Surrogate-model predictions for materials that may not exist (not first-principles results).

1. Ga2AsSb(110) contacted by PdH: ML-r2SCAN meta-GGA interfacial energy -0.31 J/m2
2. 3C-SiC(100) contacted by CaPb3: ML-r2SCAN meta-GGA interfacial energy 1.71 J/m2
3. InAs(110) contacted by TiC: ML-r2SCAN meta-GGA interfacial energy 0.80 J/m2
4. ZnS(001) contacted by PdCu: ML-r2SCAN meta-GGA interfacial energy 0.96 J/m2